Estimates from a network trained on simulations (not simulated directly).

At the ML-r2SCAN+rVV10 with HSE06 band edges level, the Ca4P2O (101)/ZnO (10-10) interface shows an Ev(Ca4P2O) - Ev(ZnO) of 2.02 eV.

According to ML-HSE06 + spin-orbit coupling, the InP/In0.6875Ga0.3125As0.1875P0.8125 heterojunction, coherently strained to (001)-oriented ZnSe (remark: this method failed a lab check) has an Ec(In0.6875Ga0.3125As0.1875P0.8125) - Ec(InP) of 0.05 eV.